# Values estimated by a neural network for possibly hypothetical materials (not first-principles results)

According to ML-r2SCAN+rVV10, VAsSe in bilayer form (remark: this method failed a lab check) has a separation energy per unit area of 0.412 J m-2.